KBa3TiAg3Te3Se4 (P21/c)
functional: ML-r2SCAN+rVV10
mean atomic volume: 29.9 Å³ per atom

orthorhombic NbPdMg₂ (No. 59)
functional: ML-r²SCAN
mean atomic volume: 17.5 Å³ per atom

monoclinic Y₃Ta₄GeN₈ (No. 3)
functional: ML-r²SCAN
mean atomic volume: 12.3 Å³ per atom

tetragonal Fe₄CoB₃ (No. 140)
functional: ML-r²SCAN
mean atomic volume: 8.95 Å³ per atom